Surrogate-model predictions for materials that may not exist (not first-principles results)

Within ML-r²SCAN with HSE06 band edges, RuAl in contact with AlAs (110) (remark: this method failed a lab check) is found to have a ΦBn of 0.94 eV.

Mg (10-10)/single-layer PbI₂ was studied in ML-r²SCAN+rVV10 with HSE06 band edges (remark: this method failed a lab check), where its ΦBn equals -0.40 eV.

Within ML-DFT-r2SCAN, the Zn-Ga-Co-Ag compound Zn₂GaCo₅Ag₂ (P-31c) is found to have a shear modulus of 46.4 GPa.

a γ′-Cu₃Al (001)/cubic Li₃Sb (100) Schottky contact, fit 3 was studied in ML-r²SCAN+rVV10 with HSE06 band edges (remark: this method failed a lab check), where its ΦBn equals 0.84 eV.

amorphous Hf86Si14 oxide was studied in ML-r²SCAN+rVV10 (remark: a learned potential made the glass), where its ΔEf equals -3.62 eV atom⁻¹.

Within ML-r²SCAN+rVV10, C2/c Y2MoO6(100) on I-42d CuAlS2(110) (remark: this method failed a lab check) is found to have a work of separation per unit area of 1.08 J/m^2.

Within ML-r²SCAN with HSE06 band edges, an O vacancy in Sr₅Mn₃As₆O₂₆ (P1) (remark: further charges may be stable) is found to have a (+1/0) charge transition level above the VBM of 1.54 eV.

an α2-Ti₃Al (0001)/cubic BeS (100) Schottky contact, fit 2 was studied in ML-r²SCAN+rVV10 with HSE06 band edges (remark: this method failed a lab check), where its ΦBn equals 1.34 eV.